Surrogate-model predictions for known or invented materials (not first-principles results).

Crystal & Symmetry & Method & Estimated band gap [eV] \\
\hline
Al6InAgAsS9 & Ima2 & ML-GW (G0W0@r2SCAN) & 1.56 \\
PdIr4Zr8 & I-4m2 & ML-HSE06 & 0.00 \\
hexagonal scandium copper sulfide Sc4CuS2 & P6_3/mmc & ML-HSE06 & 0.00 \\
AlIn3Sb4 & P-62m & ML-HSE06 & 0.69 \\
tetragonal cesium europium iodide CsEuI3 & P4/mbm & ML-HSE06 & 3.28 \\
trigonal Al3Si2TiS2 & P3m1 & ML-HSE06 & 0.00 \\
tetragonal Li2Mg2SbAs & I-42d & ML-HSE06 with spin-orbit coupling & 1.57 \\
triclinic C20H24ZnN14O4 & P-1 & ML-HSE06 & 4.45 \\